Estimates for ideal, clean interfaces

Q: What does ML-estimated r²SCAN+rVV10 give for Zr(0001) deposited on Sr-terminated orthorhombic perovskite-type SrZrO₃(101) (remark: this method failed a lab check: a work of adhesion's change between two substrates)?
A: The work of separation is 1.53 J/m².

Task: estimate the ML-estimated r²SCAN+rVV10 result for a film of MgTe(10-10) on YI₃(0001).
Answer: work of separation 0.18 J/m²

Task: estimate the ML-estimated r²SCAN+rVV10 result for a film of PdTe₂(0001) on Ru₅Si₃(010).
Answer: work of separation 1.86 J/m²

Task: estimate the ML-estimated r²SCAN+rVV10 result for a film of Ta(110) on Zr₃O(0001).
Answer: work of separation 4.6 J/m²

Q: What does ML-estimated r²SCAN+rVV10 give for a film of AuZn(110) on Er₂O₂Se(01-11) (remark: this method failed a lab check: work of separation)?
A: The work of separation is 0.97 J/m².

Task: estimate the ML-estimated r²SCAN+rVV10 result for a film of LuIr₂(110) on bcc W(110).
Answer: work of separation 5.06 J/m²

Q: What does ML-estimated r²SCAN+rVV10 give for a film of ZnO₂H₂(010) on TeO₃(0001)?
A: The work of separation is 1.74 J/m².

Task: estimate the ML-estimated r²SCAN+rVV10 result for a film of NiB(111) on Pt(110).
Answer: work of separation 3.98 J/m²